| Compound | Space group | Case | Functional | Result |
|---|---|---|---|---|
| monoclinic Ca2VO4 | P2_1/c, no. 14 | - | ML-r2SCAN+U | specific heat cv at 298 K 0.716 J/g·K |
| orthorhombic YIr2Al3 | Pmma, no. 51 | - | ML-DFT-r2SCAN | Pugh ratio (K/G) 1.99 |
| CuMg8Al2 | P-1 | - | ML-DFT-r2SCAN | total density of states (TDOS) at EF 0.332 per eV per atom |
| cubic CrCo2 | Fd-3m, no. 227 | - | ML-DFT-r2SCAN | spin polarisation of the current 16 % |
| rhombohedral MgNi4O5 | R3, no. 146 | - | ML-DFT-r2SCAN | average LO phonon energy 75.1 meV |
| triclinic C22H16N2S | P1, no. 1 | - | ML-r2SCAN+rVV10 shifted to the HSE06 gap | n at 589 nm 2.04 |
| CaY4Se7 | Cm | - | ML-DFT-HSE06 | RI 2.56 |
| orthorhombic Mg10Zn2Se9S3 | Pna2_1, no. 33 | at 300 kelvin | ML-DFT-r2SCAN | volumetric specific heat at constant volume 1.52 MJ/(m³ K) |